These calculated values have been blurred a little, so none is exact

4H-silicon carbide, pair made of a silicon vacancy and gallium at the silicon position (VSi–GaSi) by approximate HSE06 hybrid DFT (remark: Ga_Si–v_Si(-1) can rearrange into a lower defect; Ga_Si–v_Si can rearrange into a lower defect; v_Si can rearrange into a lower defect) => complex binding energy (positive if bound) for Fermi energy at mid-gap -0.75 eV
monoclinic ordered Hf₀.₅Zr₀.₅O₂ [Pc], pair made of yttrium at the hafnium position and scandium at the hafnium position (YHf–ScHf), compositionally ordered alloy by approximate HSE06 hybrid DFT (remark: the host may rearrange around Sc_Hf–Y_Hf(+2); the host may rearrange around Sc_Hf(+1); the host may rearrange around Y_Hf(+1)) => complex binding energy (positive if bound) for Sc_Hf⁺¹ + Y_Hf⁺¹ -> (Sc_Hf-Y_Hf)⁺² 0.47 eV
2H-aluminum nitride, pair made of germanium at the aluminum position and gallium at the aluminum position (GeAl–GaAl) by approximate HSE06 hybrid DFT => complex binding energy (positive if bound) for Ga_Al⁰ + Ge_Al⁻¹ -> (Ga_Al-Ge_Al)⁻¹ -0.28 eV
HfO2 [Pca21], Sc on Hf's site next to Y on Hf's site by approximate HSE06 hybrid DFT => complex binding energy (positive if bound) for Sc_Hf⁻¹ + Y_Hf⁻¹ -> (Sc_Hf-Y_Hf)⁻² -0.73 eV
diamond cubic silicon [Fd3̄m], pair made of a nitrogen substitutional and a boron substitutional (NSi–BSi) by approximate HSE06 hybrid DFT => complex binding energy (positive if bound) for Fermi energy at the valence band edge 0.26 eV
monoclinic zirconia [P2₁/c], pair made of a fluorine interstitial and lanthanum at the zirconium position (Fᵢ–La_Zr) by approximate HSE06 hybrid DFT (remark: F_i can rearrange into a lower defect) => complex binding energy (positive if bound) for La_Zr⁻¹ + Fᵢ⁻¹ -> (La_Zr-Fᵢ)⁻² 0.36 eV
beta-gallium oxide [C2/m], pair made of the gallium self-interstitial and aluminum at the gallium position (Gaᵢ–Al_Ga) by approximate HSE06 hybrid DFT => complex binding energy (positive if bound) for Al_Ga⁰ + Gaᵢ⁺³ -> (Al_Ga-Gaᵢ)⁺³ -0.21 eV
wurtzite gallium nitride [P6₃mc], pair made of scandium at the gallium position and indium at the gallium position (ScGa–InGa) by approximate HSE06 hybrid DFT => complex binding energy (positive if bound) for Fermi energy at the conduction band edge 0.14 eV
2H-MoS2 [P63/mmc], N on S's site next to Nb on Mo's site by approximate HSE06 hybrid DFT => complex binding energy (positive if bound) for N_S⁰ + Nb_Mo⁻¹ -> (N_S-Nb_Mo)⁻¹ 0.48 eV
theta-alumina, pair made of a hydrogen interstitial and an aluminum vacancy (Hᵢ–V_Al) by approximate HSE06 hybrid DFT (remark: v_Al–H_i(-4) may not be converged; v_Al(-3) may not be converged) => complex binding energy (positive if bound) for Fermi energy at the conduction band edge -0.27 eV